A fitted model's guesses for known or invented materials (not first-principles results).

| Crystal | Symmetry | Case | Method | Remark | Result |
|---|---|---|---|---|---|
| In0.4375Al0.3125Ga0.25P/In0.5Al0.5P on InP(001) | - | - | ML-HSE06 + SOC | this method failed a lab check | hole barrier from In0.4375Al0.3125Ga0.25P into In0.5Al0.5P 0.14 eV |
| Al host with S solute at T = 450 K | - | - | ML-r2SCAN | - | free energy change per solute atom on segregation from the bulk to grain boundaries -1.09 eV |
| BaSnO3/KNbO3 on SrZrO3(001) | - | - | an ML model of a dielectric-dependent hybrid + SOC | this method failed a lab check | hole barrier from BaSnO3 into KNbO3 -0.65 eV |
| Au3Cu/GaN (0001) stack | - | - | ML-r2SCAN | - | energy per unit interface area 1.23 J m-2 |
| CdBe2S3 | #43 | sulfur-on-cadmium antisite | ML-HSE06 | further charges may be stable | transition level ε(0/+) measured from the VBM 0.90 eV |
| NdYSc2O6 | #137 | (210) facet | ML-r2SCAN | 4f levels left out | ionisation energy 5.81 eV |
| Nb2CS2/WSe2 monolayer | - | - | ML-r2SCAN+rVV10 | - | energy per unit area to separate the interface into unrelaxed slabs 0.36 J m-2 |
| GaAs0.875P0.125/Al0.0625Ga0.9375As on GaAs0.75P0.25(001) | - | - | ML-HSE06 + SOC | this method failed a lab check | electron barrier from GaAs0.875P0.125 into Al0.0625Ga0.9375As -0.05 eV |
| CsGa3Se5 | P21/c | - | ML-r2SCAN+rVV10 | - | G 12.2 GPa |
| Ag2Hf9 | P21/c | neutral Hf vacancy, Hf-rich | ML-r2SCAN | - | defect formation enthalpy ΔHf 2.39 eV |
| Eu2ZnSn3 | #123 | - | ML-r2SCAN | - | plasma energy ħω_p 3.42 eV |
| amorphous Y–Zn–O (28 at.% Y, 15.1 at.% Zn and 57 at.% O) | - | - | ML-r2SCAN with HSE06's shift | a learned potential made the glass; this method failed a lab check | estimated Tauc band gap 4.12 eV |
| CaLa2Te4 | #122 | - | ML-r2SCAN | - | me* 0.68 m_e |
| Pm-3n Nb3Sn(110) on P63/m Nb3Se4(10-10) | - | - | ML-r2SCAN+rVV10 | this method failed a lab check | interface separation energy 2.70 J m-2 |
| C2/c GdNbO4(22-1) on I-42d ZnCN2(110) | - | - | ML-r2SCAN+rVV10 | this method failed a lab check | interface separation energy 1.03 J m-2 |
| monolayer MoTe2 on MoSi2(110) | - | - | ML-r2SCAN+rVV10 with HSE06 band edges | this method failed a lab check | Schottky barrier Φn 0.51 eV |
| Al2MgS4 | Fd-3m | (310) surface | ML-r2SCAN+rVV10 | - | surface formation energy 0.80 J m-2 |
| W host with Cd solute at T = 600 K | - | - | ML-r2SCAN | - | free energy change per solute atom on segregation from the bulk to grain boundaries -1.45 eV |
| KNb0.75Sb0.25O3/SrZr0.75Ti0.25O3 on KNbO3(001) | - | - | an ML model of a dielectric-dependent hybrid + SOC | this method failed a lab check | hole barrier from KNb0.75Sb0.25O3 into SrZr0.75Ti0.25O3 0.05 eV |
| PdSnO3 | Cmmm | - | ML-HSE06 | - | estimated energy gap 1.04 eV |
| La2OSe2 | #14 | - | ML-r2SCAN | - | hole eff. mass 1.16 m_e |
| a-Hf0.8Dy0.2O1.9/Si interface | - | - | ML-r2SCAN with hybrid band edges | a learned potential made the glass; this method failed a lab check; 4f levels left out | electron barrier from Si into Hf0.8Dy0.2O1.9 1.58 eV |
| BaGaAlO4 | Imma | - | ML-r2SCAN | - | average linear thermal expansion coefficient at 300 K 8.2 ×10⁻⁶ K⁻¹ |
| Zn2InAlSeS4 | #160 | missing zinc atom, in the growth that favours it most | ML-r2SCAN+rVV10 with HSE06 band edges | further charges may be stable | defect formation enthalpy with the Fermi energy at midgap 0.80 eV |